(001) Ga2AuTi5 surface (I4/mcm, no. 140) | ML-r2SCAN meta-GGA | E_vac − EF: 4.1 eV
V10Hf (C2/m), (20-1) surface | ML-r2SCAN meta-GGA | E_vac − EF: 3.8 eV
PtLaRh4 (F-43m), (100) surface | ML-r2SCAN meta-GGA | E_vac − EF: 4.3 eV
(021) IrCo2Nb surface (Cmcm, no. 63) | ML-r2SCAN meta-GGA | E_vac − EF: 4.5 eV